Approximate values from a learned model (not simulated directly)

Calculations on a neutral Zn vacancy in La2ZnS4 (P21/m) (Zn-rich) with ML-r²SCAN+rVV10 yield a ΔEf of 2.82 eV. With ML-r²SCAN+rVV10, we obtain for a neutral missing Zn atom in orthorhombic As2Ca2Zn (Ibam) (at the Zn-rich extreme) a ΔEf of 1.48 eV. Calculations on a neutral missing Os atom in tetragonal OsSc2Zn (P4/mmm) (at the Os-rich extreme) with ML-r²SCAN+rVV10 yield a ΔEf of 1.51 eV. Calculations on a neutral missing Cs atom in monoclinic CsHgPt (C2/m) (at the Cs-rich extreme) with ML-r2SCAN meta-GGA yield a ΔEf of 1.77 eV.